Rough figures, taken from calculations and perturbed at random.

Approximate r²SCAN with HSE06 band edges hole barrier for LaCu$_2$ on a ZnSe (110) substrate (remark: this method failed its lab check): 2.2 eV.
With the approximate r²SCAN+rVV10 with HSE06 band edges functional, the hole barrier for the cubic MgAu (100)/orthorhombic LaOS (111) interface (remark: this method failed a lab check: a barrier's change between two metals on one substrate) works out to 1.7 eV.
What does approximate r²SCAN+rVV10 with HSE06 band edges give for the hole barrier of the cubic YZn (100)/polar orthorhombic ZrO$_2$ (100) interface (remark: this method failed a lab check: a barrier's change between two metals on one substrate)? about 4.7 eV.
We report the approximate r²SCAN+rVV10 with HSE06 band edges hole barrier for the cubic SrHg (110)/orthorhombic Sb$_2$S$_3$ (100) interface (remark: this method failed a lab check: a barrier's change between two metals on one substrate) as about 1.37 eV.
Turning to the hexagonal Be (0001)/orthorhombic SrGa$_2$Te$_4$ (010) interface (remark: this method failed a lab check: a barrier's change between two metals on one substrate), the approximate r²SCAN+rVV10 with HSE06 band edges hole barrier amounts to 0.70 eV.
Question: For a 4H-SiC channel with a Sc$_{0.6}$Y$_{0.4}$O$_{1.5}$ dielectric (remark: a learned potential made the glass), what is the hole barrier in approximate r²SCAN with hybrid band edges? Answer: 2.06 eV.
According to approximate r²SCAN+rVV10 with HSE06 band edges, the hole barrier for the hexagonal TaSi$_2$ (10$\bar{1}$0)/tetragonal Zr$_3$GeO$_8$ (101) interface (remark: this method failed a lab check: a barrier's change between two metals on one substrate) equals about 4.3 eV.
